Estimated by a model fitted to DFT

| Formula | Symmetry | Case | Functional | Remark | Transition level above valence band (+3/+1) [eV] |
|---|---|---|---|---|---|
| α-aluminium oxide | R3̄c | Cᵢ–N_O complex | ML-predicted hybrid DFT (HSE06) | shallow levels aren't counted | 2.63 |